Estimates from a network trained on simulations for possibly hypothetical materials (not first-principles results):

| crystal | symmetry | functional | estimated energy band gap [eV] |
|---|---|---|---|
| Rh3PdGa4 | Pmmm, orthorhombic | ML-r2SCAN | 0.00 |